1. trigonal potassium tellurite [P-3, no. 147], Nd substitutional on Te: ML-HSE06 (remark: further charges may be stable; 4f levels left out) E(0/+) - E_VBM 2.27 eV